# Properties predicted by machine learning for possibly hypothetical materials

Q: What does ML-r²SCAN give for SrRh2SiBi [Cmcm, no. 63]?
A: The elastic modulus (E) is 100 GPa.

Task: estimate the ML-r2SCAN+rVV10 result for Rb3U3ZrS8 [R-3m, no. 166].
Answer: elastic modulus (E) 63 GPa

Task: estimate the ML-r2SCAN+U result for CaFe2WSb(PO4)6 [P1, no. 1].
Answer: elastic modulus (E) 93 GPa

Task: estimate the ML-r²SCAN result for TmVPd6 [Fm-3m].
Answer: elastic modulus (E) 181 GPa